Estimated by a model fitted to DFT

formula  space group  case  method  remark  result
4H-SiC  P6_3mc  sulfur substituting for carbon adjacent to tin substituting for carbon  surrogate HSE06 hybrid DFT  -  pair binding energy for (S_C–Sn_C)^2+ from S_C^2+ + Sn_C^0 (> 0 is attractive) -0.03 eV
monoclinic ZrO2  P21/c  Ti on Zr's site next to Ti on Zr's site  ML-predicted HSE06 hybrid DFT  shallow levels aren't counted  ε(2+/1+) − E_v 0.25 eV